hexagonal Ag (P6_3/mmc), isolated Al solute atom
functional: ML-r2SCAN
heat of solution ΔH_sol from the pure element: -0.16 eV